Estimated by a model fitted to DFT

iridium oxide (100) (P4<sub>2</sub>/mnm) deposited on lanthanum rhodate (100) (Pnma) / estimated r²SCAN+rVV10 (remark: this method failed a lab check: work of separation) / work of separation per unit area: 3.54 J/m2
NdZn (110) (Pm-3m) deposited on Mo<sub>3</sub>B<sub>2</sub> (201) (P4/mbm) / estimated r²SCAN+rVV10 / work of separation per unit area: 3.39 J/m2
AlGaN<sub>2</sub> (110) (Pmc2<sub>1</sub>) [wurtzite (10-10)] deposited on calcium dialuminate (11-1) (C2/c) / estimated r²SCAN+rVV10 / work of separation per unit area: 2.85 J/m2
YZn (110) (Pm-3m) deposited on Y<sub>5</sub>Si<sub>3</sub> (10-10) (P6<sub>3</sub>/mcm) / estimated r²SCAN+rVV10 / work of separation per unit area: 2.53 J/m2